formula; symmetry; functional; Debye temperature T_D [K]
Na₂MgPt₃; #38; ML-r2SCAN; 245
Na₃MoO₃(PO₄); #12; ML-r2SCAN; 408
RhRu₅; #59; ML-r2SCAN; 553
CaMgAl; #38; ML-r2SCAN; 447